| Compound | Symmetry | Theory | Average electron effective mass [m_0] |
|---|---|---|---|
| CdScSnSeS2 | P1, #1 | ML-DFT-r2SCAN | 0.6 |